Machine-learning estimates for materials that may not exist (not simulated directly):

[ML-r2SCAN] TlNi3O6 in Cmcm, (112) surface, from the bulk band edges: E_vac − E_VBM = 5.85 eV
[an ML model of the study of adsorption in HSE06+D4 (starting from r²SCAN's structures)] RuFe2Hf3 in P4/mmm, No. 123, (001) face: H adsorption energy (HSE06+D4) = -1.11 eV
[ML-r2SCAN] GaPd3Mg3 in R-3m, No. 166: compression modulus = 94 GPa
[ML-RPBE] Au2PdMg3Y3 in P-62m, No. 189, (11-20) face: energy of hydrogen adsorption with the revised Perdew–Burke–Ernzerhof (RPBE) functional = -0.66 eV
[ML-r2SCAN] Sc2CoZn in P21/m: plasma frequency = 2.54 eV
[ML-r2SCAN] Sn4CoGa2Zn in R3m, No. 160, (11-20) face: work function Φ = 4.32 eV
[ML-r2SCAN] Cu2Si in P3: predicted E_gap = 0.00 eV
[ML-r2SCAN] VPd3 on top of SiGe(110): areal energy density of the interface = -0.54 J m⁻²
[ML-r²SCAN and r²SCAN+rVV10] KScCl4 in Pbcn: ε(0) = 6.44
[ML-r²SCAN+rVV10] Be2TeO in C2/m, No. 12, (11-1) face, from the bulk band edges: E_vac − E_VBM = 5.39 eV
[an ML model of a dielectric-dependent hybrid + SOC] β-Al0.25In0.5Ga1.25O3–β-(AlxGa1−x)2O3 (x = 0.125) heterointerface (substrate: β-Al1.25Ga0.75O3(010)) (remark: this method failed a lab check): valence-band edge of β-Al0.25In0.5Ga1.25O3 above that of β-Al0.25Ga1.75O3 = 0.20 eV
[ML-r2SCAN] ErPt3 on top of SiGe(001): areal energy density of the interface = -0.16 J m⁻²
[ML-r²SCAN+rVV10 with HSE06 band edges] hexagonal La(0001)/GdNbO4(110) interface (remark: this method failed a lab check; 4f levels left out): Ec − EF at the interface = 0.69 eV
[ML-r2SCAN] NbBa2TlO6 in I4/m, No. 87, (100) face: E_vac − E_VBM = 5.92 eV
[ML-r2SCAN] Se64Zr25Te8S3 glass (remark: a learned potential made the glass): static dielectric constant = 18.8
[ML-r2SCAN] FeLa2N3 in Immm, No. 71, (013) face: work function Φ = 2.95 eV
[ML-r²SCAN with HSE06 band edges] CaB2C2 in I4/mcm, Ni on B's site, in the growth that favours it most (remark: further charges may be stable): formation energy for EF in the middle of the band gap = 3.29 eV
[ML-r²SCAN on a learned potential's paths] ZnMg2O3 in C2/c, No. 15, v(O) migration, ion charge: -2, path: the easiest: barrier height for migration = 1.48 eV
[ML-r²SCAN+rVV10 on a learned potential's paths] bismuth telluride in R-3m, No. 166, Te(i) migration, path: the easiest: barrier height for migration = 0.59 eV
[ML-r²SCAN+rVV10] Pu2NpK2Te6 in C2/m, No. 12: E_f = -1.37 eV per atom
[ML-r²SCAN with HSE06's shift] HfO2-SiO2-B2O3 glass (molar ratio 55.7:41.2:3.1) (remark: a learned potential made the glass; this method failed a lab check): predicted band gap energy by the Tauc method = 5.89 eV
[ML-r2SCAN] Tl3NaF6 in Fm-3m, No. 225: effective hole mass = 3.4 m_e
[ML-HSE06 + SOC] Ge1−xSnx (x = 0.125)–Si1−xGex (x = 0.84375) heterointerface (substrate: Si0.75Ge0.25(001)) (remark: this method failed a lab check): valence-band edge of Ge0.875Sn0.125 above that of Si0.15625Ge0.84375 = 0.43 eV
[ML-r2SCAN] a-HfSiO4 covered by Al3Au, with 4.5 O/nm² at the interface (remark: a learned potential made the glass; this method failed a lab check): effective metal work function = 3.88 eV